(001)-oriented CuMn2 surface (I4/mcm, tetragonal) by ML-RPBE => RPBE adsorption energy of OH -0.83 eV
CaLaBeSi3 (P3m1), (11-20) surface by ML-RPBE => RPBE ΔE_ads(*N) -1.04 eV
(001)-oriented Ag4Al5CuSr2 surface (Amm2, orthorhombic) by ML-RPBE => RPBE ΔE_ads(*H) -0.31 eV
(110)-oriented CuNiRhS4 surface (Imma, orthorhombic) by ML-DFT (r2SCAN) => r²SCAN adsorption energy of NH2 -0.02 eV
(001)-oriented B3Co15Nb2Tc2Ti7 surface (P4/mmm, tetragonal) by ML-RPBE => RPBE ΔE_ads(*C) 0.55 eV
Nb15Sb2Te6As4 (Pm-3m), (210) surface by ML-RPBE => RPBE ΔE_ads(*H) -0.64 eV
(111)-oriented Al2B6Mn21 surface (Fm-3m, cubic) by ML-DFT (r2SCAN) => meta-GGA (r2SCAN) adsorption energy for *H -0.77 eV
(111)-oriented La2O5Ti surface (Cmc2_1, orthorhombic) by an ML model of the study of adsorption in HSE06 (starting from r2SCAN's structures) => adsorption energy E_ads of CO calculated with the HSE06 hybrid functional -0.42 eV
(10-1)-oriented Mo3O12Pr2 surface (P2_1, monoclinic) by an ML model of the study of adsorption in HSE06+D4 (starting from r2SCAN's structures) => adsorption energy of fluorine from HSE06 with the D4 dispersion correction 1.68 eV
Mn3CSe2 (P-3m1), (01-12) surface by ML-DFT (r2SCAN) => meta-GGA (r2SCAN) adsorption energy for *H -0.21 eV
BaMn4N3 (P4/mmm), (110) surface by ML-RPBE => RPBE adsorption energy of CO -1.30 eV
(011)-oriented Ni2Se surface (Pnma, orthorhombic) by ML-RPBE => RPBE ΔE_ads(*O) 1.67 eV
(0001)-oriented Al5Co2 surface (P6_3/mmc, hexagonal) by ML-DFT (r2SCAN) => meta-GGA (r2SCAN) adsorption energy for *H -0.71 eV
(11-21)-oriented In2NSb surface (P3_1, trigonal) by an ML model of the study of adsorption in HSE06 (starting from r2SCAN's structures) => ΔE_F* (HSE06) -0.64 eV
(111)-oriented Pd3Sc2Y surface (P4/mmm, tetragonal) by an ML model of the study of adsorption in HSE06 (starting from r2SCAN's structures) => ΔE_O* (HSE06) -2.35 eV
(001)-oriented Te7Y5 surface (C2/m, monoclinic) by ML-RPBE => RPBE adsorption energy of OH -1.61 eV
(001)-oriented AlFePt2 surface (I4/mmm, tetragonal) by ML-DFT (r2SCAN) => r²SCAN adsorption energy of OOH 2.71 eV
TiV3 (P4/nmm), (110) surface by ML-DFT (r2SCAN) => r²SCAN adsorption energy of CO -3.30 eV
Ca2GeN2 (Cmce), (111) surface by ML-BEEF-vdW, on RPBE's structures => energy of adsorption Ead of hydrogen at the BEEF-vdW level -0.69 eV
(100)-oriented lithium orthotantalate surface (P-43m, cubic) by an ML model of the study of adsorption in HSE06 (starting from r2SCAN's structures) => ΔE_H* (HSE06) 1.48 eV
(10-10)-oriented As8SiTi9 surface (P-6m2, hexagonal) by ML-RPBE => RPBE ΔE_ads(*H) -0.47 eV
K2Ca2Si2O7 (P-31m), (11-23) surface by an ML model of the study of adsorption in HSE06+D4 (starting from r2SCAN+rVV10's structures) => adsorption energy of sulfur from HSE06 with the D4 dispersion correction 0.03 eV
(11-20)-oriented Ag12Mg7Zr surface (R3m, rhombohedral) by an ML model of the study of adsorption in HSE06+D4 (starting from r2SCAN+rVV10's structures) => energy of adsorption of CO from the D4-corrected HSE06 hybrid functional -1.63 eV
(111)-oriented Mg3Ni2Zn surface (Fd-3m, cubic) by ML-RPBE => RPBE adsorption energy of OH -1.48 eV
SrRhH5 (I212121), (001) surface by ML-RPBE => RPBE adsorption energy of OH 0.37 eV
(0001)-oriented LiMg2Zn3 surface (P6_3/mmc, hexagonal) by ML-DFT (r2SCAN) => meta-GGA (r2SCAN) adsorption energy for *H -0.09 eV
(41-50)-oriented AuNi21YZn7 surface (R3, rhombohedral) by ML-RPBE => RPBE ΔE_ads(*O) -0.49 eV
(201)-oriented HfN4Y3 surface (Cmmm, orthorhombic) by ML-DFT (r2SCAN) => meta-GGA (r2SCAN) adsorption energy for *O -0.71 eV
(011)-oriented Sc18C2O6N9H surface (Pmmm, orthorhombic) by ML-BEEF-vdW, on RPBE's structures => energy of adsorption Ead of hydrogen at the BEEF-vdW level -0.18 eV
(101)-oriented La6PbTe5 surface (C2/m, monoclinic) by ML-RPBE => RPBE adsorption energy of CO -0.65 eV
(010)-oriented Ba2C3Ca3N2 surface (Pnma, orthorhombic) by an ML model of the study of adsorption in HSE06+D4 (starting from r2SCAN's structures) => adsorption energy of sulfur from HSE06 with the D4 dispersion correction -2.47 eV
PtSe (R-3m), (0001) surface by ML-RPBE => RPBE adsorption energy of CO -0.04 eV